Rough figures, taken from calculations and perturbed at random

approximate HSE06 gives a H interstitial beside substitutional Mg on the Hf sublattice in monoclinic HfO2 in P21/c a binding energy (attraction positive) for Mg_Hf(-2) + H_i(-1) → Mg_Hf–H_i(-3) of 0 eV.
approximate r2SCAN predicts that Al-site Ca with an adjacent Al vacancy, q = -4 in AlN (wurtzite) (remark: The guest and the vacancy have formal charges of one sign, so they may repel, and be kept together only by the definition) has a hopping barrier for long-range diffusion (within the (0 0 1) plane) of 2.86 eV.
approximate HSE06 predicts that substitutional Al on the Si site paired with Be at a site normally held by Si at nearest-neighbour distance in 4H-SiC in P63mc has a position of the -1/-2 level above the VBM of 0.5 eV.
approximate HSE06 gives B occupying one Si site adjacent to substitutional Ga on the Si site in diamond cubic Si a binding energy of the pair in charge state -2 of -0.5 eV.
approximate HSE06 gives the nearest-neighbour configuration of Fe at a site normally held by Ga and a single F interstitial in wurtzite GaN in P63mc (remark: Fe_Ga–F_i can rearrange into a lower defect) a transition level above valence band (0/-1) of 0.97 eV.
approximate HSE06 gives Zn on the Al sublattice adjacent to an empty Al lattice site in sapphire (Al2O3) (remark: Zn_Al–v_Al can rearrange into a lower defect; v_Al can rearrange into a lower defect) an energy released by the reaction Zn_Al(-1) + v_Al(-1) → Zn_Al–v_Al(-2) of -0.09 eV.
approximate HSE06 predicts that the C_Si-V_O pair in α-quartz SiO2 in P3221 (remark: C_Si–v_O(+2) may not be converged) has a charge-conserving binding energy for C_Si(0) + v_O(+2) → C_Si–v_O(+2) of 3.2 eV.
approximate HSE06 predicts that C on N's site next to C on Si's site in β-Si3N4 in P63/m has a charge-conserving binding energy for C_N(+1) + C_Si(0) → C_N–C_Si(+1) of 1.34 eV.